Surrogate-model predictions

- BeSiN2 (010)/ZnSiO3 (110): surrogate r2SCAN+rVV10 work of separation 1.56 J/m²
- AlGaN2 (100) [wurtzite (11-20)]/MgSc2S4 (100): surrogate r2SCAN+rVV10 work of separation 1.36 J/m²
- ZnSe (110)/MgGeAs2 (100): surrogate r2SCAN+rVV10 work of separation 0.37 J/m²
- R32 Ni3Se2(01-12) on P4/nmm BiOI(001): surrogate r2SCAN+rVV10 (remark: this method failed a lab check: work of separation) work of separation 0.23 J/m²
- NiB (111)/tetragonal YSi2 (103): surrogate r2SCAN+rVV10 work of separation 2.01 J/m²
- Co2B (101)/PdTe (10-10): surrogate r2SCAN+rVV10 work of separation 2.04 J/m²
- Ir2Si (010)/Cu (110): surrogate r2SCAN+rVV10 work of separation 3.65 J/m²
- TiAl3 (112)/MgSb2O6 (001): surrogate r2SCAN+rVV10 (remark: this method failed a lab check: work of separation) work of separation 4.28 J/m²